Predictions of a model fitted to DFT (not calculations).

Compound & Theory & Remark & Zero-frequency dielectric constant \\
\hline
amorphous silicon aluminum oxynitride (Si$_{0.74}$Al$_{0.26}$O$_{1.68}$N$_{0.126}$) & ML-r²SCAN & a learned potential made the glass & 4.84 \\
amorphous As–Te–Se (31 at.% As, 23 at.% Te and 46 at.% Se) & ML-r²SCAN & a learned potential made the glass & 15.9 \\
amorphous B$_{0.55}$Ta$_{0.45}$O$_x$ & ML-r²SCAN & a learned potential made the glass & 10.1 \\
amorphous Sn$_{0.64}$Si$_{0.18}$In$_{0.18}$O$_x$ & ML-r²SCAN & a learned potential made the glass & 12.9 \\